Surrogate-model predictions

| formula | theory | remark | interface separation energy [J m⁻²] |
|---|---|---|---|
| Si$_{2}$CN$_{4}$(100) with an Au(110) overlayer | ML-predicted r2SCAN+rVV10 | this method failed a lab check: work of separation | 1.05 |
| ZnO(0001)A with a TiSi(001) overlayer | ML-predicted r2SCAN+rVV10 | this method failed a lab check: work of separation | 2.41 |